The tabulated ML-estimated linear thermal expansivity of EuS$_{2}$ is 16.5 10⁻⁶/K.
The tabulated ML-estimated linear thermal expansivity of Na$_{0.94}$Ti$_{0.87}$Ni$_{0.13}$O$_{2}$ is 15.8 10⁻⁶/K.
The tabulated ML-estimated linear thermal expansivity of Nd$_{2}$Hf$_{3}$Ge$_{3}$O$_{15}$ is 5.4 10⁻⁶/K.